## YAl₄N₅ [Pca2₁]
ML-r²SCAN+rVV10 results
atomisation energy per atom: 5.98 eV per atom